A fitted model's guesses for materials that may not exist (not calculations)

With ML-r²SCAN, we obtain for amorphous Ge29Sb51Te20 (remark: a learned potential made the glass) a DC dielectric constant of 38.

Calculations on amorphous 48.8ZnO-34.9SnO2-16.3In2O3 (mol%) with ML-r²SCAN (remark: a learned potential made the glass) yield a DC dielectric constant of 15.

With ML-r²SCAN, we obtain for amorphous 65Sc2O3–35Nb2O5 (mol%) (remark: a learned potential made the glass) a DC dielectric constant of 23.

Calculations on amorphous Fe79Na21 oxide with ML-r²SCAN (remark: a learned potential made the glass) yield a DC dielectric constant of 13.

Calculations on amorphous 70.5GeO2–25.9TiO2–3.6Ta2O5 (mol%) with ML-r²SCAN (remark: a learned potential made the glass) yield a DC dielectric constant of 9.

Calculations on amorphous 47CaO–27TiO2–26ZrO2 (mol%) with ML-r²SCAN (remark: a learned potential made the glass) yield a DC dielectric constant of 18.

Calculations on amorphous In19Ti16Se65 with ML-r²SCAN (remark: a learned potential made the glass) yield a DC dielectric constant of 21.

Calculations on amorphous 57.3SiO2–17P2O5–25.7TiO2 (mol%) with ML-r²SCAN (remark: a learned potential made the glass) yield a DC dielectric constant of 6.0.

With ML-r²SCAN, we obtain for amorphous 57.1SiO2–28.6B2O3–14.3P2O5 (mol%) (remark: a learned potential made the glass) a DC dielectric constant of 3.9.

With ML-r²SCAN, we obtain for amorphous Fe65Y35 oxynitride with 8% N (remark: a learned potential made the glass) a DC dielectric constant of 17.

Calculations on amorphous 60Ga2O3–40SiO2 (mol%) with ML-r²SCAN (remark: a learned potential made the glass) yield a DC dielectric constant of 9.

Calculations on amorphous Sn52In25Al13Si10 oxide with ML-r²SCAN (remark: a learned potential made the glass) yield a DC dielectric constant of 13.

With ML-r²SCAN, we obtain for amorphous Ge23S31Te46 (remark: a learned potential made the glass) a DC dielectric constant of 15.

With ML-r²SCAN, we obtain for amorphous 62Al2O3–28Nb2O5–10La2O3 (mol%) (remark: a learned potential made the glass) a DC dielectric constant of 14.

With ML-r²SCAN, we obtain for amorphous Si0.78Sr0.13Al0.09O0.376N0.966 (remark: a learned potential made the glass) a DC dielectric constant of 9.

With ML-r²SCAN, we obtain for amorphous Si0.8Zr0.2O0.633N0.911 (remark: a learned potential made the glass) a DC dielectric constant of 10.

With ML-r²SCAN, we obtain for amorphous 59.7Ta2O5–31.9HfO2–8.4La2O3 (mol%) (remark: a learned potential made the glass) a DC dielectric constant of 19.

With ML-r²SCAN, we obtain for amorphous Sb49Bi39Sn12 oxide (remark: a learned potential made the glass) a DC dielectric constant of 20.

With ML-r²SCAN, we obtain for amorphous Ga20Si16Sb7Se57 (remark: a learned potential made the glass) a DC dielectric constant of 11.

With ML-r²SCAN, we obtain for amorphous Zr49H16N16O19 at 2.040 g/cm³ (remark: a learned potential made the glass) a DC dielectric constant of 19.

With ML-r²SCAN, we obtain for amorphous 52Al2O3–26Nb2O5–22B2O3 (mol%) (remark: a learned potential made the glass) a DC dielectric constant of 10.

Calculations on amorphous 77.3HfO2–20.2Ta2O5–2.5Y2O3 (mol%) with ML-r²SCAN (remark: a learned potential made the glass) yield a DC dielectric constant of 19.

Calculations on amorphous 47.1Al2O3–52.9TiO2 (mol%) with ML-r²SCAN (remark: a learned potential made the glass) yield a DC dielectric constant of 15.

With ML-r²SCAN, we obtain for amorphous Ag67La16B10Al7 oxide (remark: a learned potential made the glass) a DC dielectric constant of 17.

Calculations on amorphous Ge46Te30Se24 with ML-r²SCAN (remark: a learned potential made the glass) yield a DC dielectric constant of 26.

Calculations on amorphous Sb57Zn24W19 oxide with ML-r²SCAN (remark: a learned potential made the glass) yield a DC dielectric constant of 15.

Calculations on amorphous 58.6La2O3–21.6Ta2O5–10.8TeO2–9ZrO2 (mol%) with ML-r²SCAN (remark: a learned potential made the glass) yield a DC dielectric constant of 23.

With ML-r²SCAN, we obtain for amorphous Ti63Si28Al9 oxide (remark: a learned potential made the glass) a DC dielectric constant of 15.

With ML-r²SCAN, we obtain for amorphous B41N25C29H5 (2.965 g/cc) (remark: a learned potential made the glass) a DC dielectric constant of 10.

With ML-r²SCAN, we obtain for amorphous Y58Fe42 oxide (remark: a learned potential made the glass) a DC dielectric constant of 18.

With ML-r²SCAN, we obtain for amorphous Ge38In28Se22Te12 (remark: a learned potential made the glass) a DC dielectric constant of 28.

With ML-r²SCAN, we obtain for amorphous As27Ge12Se61 (remark: a learned potential made the glass) a DC dielectric constant of 10.